Estimated by a model fitted to DFT

surrogate hybrid DFT (HSE06) predicts that Pt on Si's site next to Zr on Si's site in diamond cubic Si in Fd-3m (remark: shallow levels aren't counted) has a transition level above valence band (+1/0) of 0.34 eV.

ML-estimated hybrid DFT (HSE06) predicts that As_O–Fe_Si in low quartz (SiO2) (remark: shallow levels aren't counted) has a transition level above valence band (-1/-2) of 5.86 eV.

estimated hybrid DFT (HSE06) predicts that C on O's site next to In on Zn's site in wurtzite ZnO in P63mc (remark: shallow levels aren't counted) has a transition level above valence band (+3/+1) of 0.3 eV.

surrogate hybrid DFT (HSE06) gives S_N–Y_Si in β-Si3N4 in P6_3/m (remark: shallow levels aren't counted) a transition level above valence band (+2/+1) of 0.01 eV.

ML-hybrid DFT (HSE06) predicts that C_Ga–Y_Ga in hexagonal GaN (remark: shallow levels aren't counted) has a transition level above valence band (+2/+1) of 0.35 eV.

estimated hybrid DFT (HSE06) gives Ta on In's site next to a vacancy of O in bixbyite In2O3 in Ia-3 (remark: shallow levels aren't counted) a transition level above valence band (+4/+2) of 2.09 eV.

ML-hybrid DFT (HSE06) predicts that Sn_La–Be_i in rhombohedral perovskite LaAlO3 (remark: shallow levels aren't counted) has a transition level above valence band (+3/+1) of 3.37 eV.

estimated hybrid DFT (HSE06) predicts that Ca_Mg–V_Mg in rock-salt MgO (remark: shallow levels aren't counted) has a transition level above valence band (+2/+1) of 0 eV.

ML-estimated hybrid DFT (HSE06) predicts that P_N–V_N in wurtzite AlN in P6_3mc (remark: shallow levels aren't counted) has a transition level above valence band (+2/+1) of 0.99 eV.

ML-predicted hybrid DFT (HSE06) predicts that C_O–V_Al in α-Al2O3 (remark: shallow levels aren't counted) has a transition level above valence band (-1/-3) of 4.65 eV.

estimated hybrid DFT (HSE06) gives O_As–V_As in c-BAs (remark: shallow levels aren't counted) a transition level above valence band (+2/+1) of 0.07 eV.

surrogate hybrid DFT (HSE06) gives V_Hf–N_i in baddeleyite-type HfO2 (remark: shallow levels aren't counted) a transition level above valence band (+3/+1) of 0.93 eV.

surrogate hybrid DFT (HSE06) predicts that Fe on Zr's site next to Sc on Zr's site in monoclinic ZrO2 in P21/c (remark: shallow levels aren't counted) has a transition level above valence band (+2/+1) of 0.22 eV.

ML-estimated hybrid DFT (HSE06) gives Ga_W–Ti_W in 2H-WSe2 (remark: shallow levels aren't counted) a transition level above valence band (-2/-3) of 0.96 eV.

ML-predicted hybrid DFT (HSE06) predicts that Al on C's site next to Ti on Si's site in 4H-SiC in P63mc (remark: shallow levels aren't counted) has a transition level above valence band (+1/0) of 0.92 eV.

ML-predicted hybrid DFT (HSE06) predicts that F_O–Co_i in rutile TiO2 in P4_2/mnm (remark: shallow levels aren't counted) has a transition level above valence band (+2/0) of 3.05 eV.

ML-predicted hybrid DFT (HSE06) predicts that F_S–Cu_i in cubic ZnS (remark: shallow levels aren't counted) has a transition level above valence band (0/-1) of 3.31 eV.

ML-hybrid DFT (HSE06) predicts that Sb_In–V_P in ZB InP (remark: shallow levels aren't counted) has a transition level above valence band (+2/+1) of 0.43 eV.

ML-estimated hybrid DFT (HSE06) gives S_O–F_i in monoclinic Ga2O3 (remark: shallow levels aren't counted) a transition level above valence band (+1/-1) of 2.38 eV.

estimated hybrid DFT (HSE06) gives Hf_Zn–Mg_Zn in zinc-blende ZnSe (remark: shallow levels aren't counted) a transition level above valence band (+2/+1) of 1.98 eV.

estimated hybrid DFT (HSE06) gives Ge_Sn–N_O in rutile SnO2 (remark: shallow levels aren't counted) a transition level above valence band (+2/0) of 1.05 eV.

ML-hybrid DFT (HSE06) gives Mg_Ga–N_i in zinc-blende GaAs (remark: shallow levels aren't counted) a transition level above valence band (-1/-2) of 1.13 eV.

ML-hybrid DFT (HSE06) gives Mo on Ce's site next to Sc on Ce's site in ceria (CeO2) in Fm-3m (remark: shallow levels aren't counted) a transition level above valence band (+1/0) of 2.68 eV.

ML-estimated hybrid DFT (HSE06) predicts that Cl on O's site next to Mo on Be's site in wurtzite BeO in P63mc (remark: shallow levels aren't counted) has a transition level above valence band (-1/-2) of 8.36 eV.